These calculated values have been blurred a little, so none is exact

## HfO2 (Pca21), La on Hf's site next to Zr on Hf's site
approximate DFT-HSE06 results
binding energy of the complex (energy released on pairing) for La_Hf′ + Zr_Hf^× -> (La_Hf–Zr_Hf)′: 0.21 eV